These calculated values have been blurred a little, so none is exact.

Note that the approximate DFT (r2SCAN) ε(+/0) − Ev for a Ca–Li defect pair (Ca_{Al}–Li_{Al}) in wurtzite AlN (P63mc, #186) (remark: the host may rearrange around Ca_Al–Li_Al(+1)) is about -0.02 eV.
Question: For a B–C defect pair (B_{Si}–C_{Si}) in 4H-CSi, what is the complex binding energy (positive means attraction) for EF at the VBM in approximate hybrid DFT (HSE06)? Answer: 0.7 eV.
Based on approximate DFT (r2SCAN), the impurity transfer energy from bulk In0.5Ga0.5P to bulk In0.5Al0.5P for As_P at the In0.5Al0.5P/In0.5Ga0.5P(001) interface (1.55 x 10^14 cm^-2) is estimated at about 0.11 eV.
Modelling Zn on Ga's site next to a vacancy of P in zinc-blende GaP (F-43m) with approximate DFT (r2SCAN), one finds that the ε(0/-) − Ev is 1.3 eV.
Property: E_seg (bulk → site); system: sample 1 of the contact of amorphous Ti0.50(Si,Ge)0.50 on Si0.5Ge0.5 with Ge replaced by In at plane 2, site 3 (2 Ge and 2 Si neighbours); approximate r2SCAN (VASP, relaxed, spin orbit: False) value: -0.6 eV.
In this work, the conduction band offset of the top layer with respect to the bottom layer for the 2D heterostructure Mo0.75W0.25Se2/WTeS at the approximate r2SCAN+rVV10 with HSE06 band edges level is 0.17 eV.
Entry for diffusion of Zn-site Ti via Zn vacancies in zincblende TeZn (neutral): approximate DFT (r2SCAN) energy of the highest-lying transition state in which the impurity atom moves = 1.26 eV.
Applied to Li2CeP2(10-11) on AlP(100), approximate r2SCAN+rVV10 with HSE06 band edges gives the valence band offset of the film with respect to the substrate as about -0.04 eV.
Checked the approximate r2SCAN+rVV10 with HSE06 band edges ΦBp for the YAg(100)/Hf2N2S(01-11) interface (remark: this method failed a lab check: a barrier's change between two metals on one substrate) and got about 1.46 eV.
If you need the E_seg (bulk → site) for B for Si in plane 3 (site 2, with 4 Si as neighbours) at a contact of amorphous Ni0.50Si0.50 on Si, sample 1, approximate r2SCAN (VASP, relaxed, k points: 4) gives about -0.13 eV.
Property: migration barrier for 3D percolation; system: Na migration by the interstitial mechanism in Ge (Fd-3m, diamond-cubic, charge +1); approximate DFT (r2SCAN) value: 0.89 eV.
Applied to H at an interstitial site in zircon-type HfO4Si, approximate DFT (r2SCAN) gives the metastable ε(+/0) − Ev as 4.69 eV.
According to approximate DFT (r2SCAN), the energy of the highest-lying transition state in which the impurity atom moves for diffusion of Au-site Pt via Au vacancies in fcc Au equals 1.78 eV.
For a system consisting of zinc substituted for germanium or silicon at the interface of Ge grown on Si(110) (0.8 x 10^14 cm^-2), the approximate DFT (r2SCAN) solute segregation energy ΔE_seg referenced to a bulk-like site in Si is -0.9 eV.
Applied to an In–N defect pair (In_{Sn}–N_{O}) in alpha-OSn (P4/nmm, #129), approximate hybrid DFT (HSE06) gives the Ec − ε(0/-) as about -0.01 eV.
The predicted valence band offset of the first layer with respect to the second layer for the InAlP (In fraction 0.9375)–In0.8125Ga0.1875As0.5P0.5 heterointerface, pseudomorphic on InP(001), using approximate HSE06 + spin-orbit coupling, is about -0.32 eV.
